Compound; Symmetry; System; Theory; Remark; Result
CuBiTiS4; Imma; at 300 K; ML-DFT-r2SCAN; -; median group velocity of heat-carrying phonons 2.3 km s⁻¹
As3 Cr1 O12 Te1; R3c, #161; -; ML-r²SCAN+U; -; separation of the two highest valence bands in the VBM spin channel 0.00 eV
amorphous Si-W-O-N (cation ratio Si:W = 92:8, N/(N+O) = 0.64); -; -; ML-r²SCAN+rVV10; a learned potential made the glass; average cation coordination number 4.1
Cr3 Ta5; P63/mcm, #193; neutral V_Cr center, Cr-rich; ML-DFT-r2SCAN; -; formation energy without structural relaxation 2.4 eV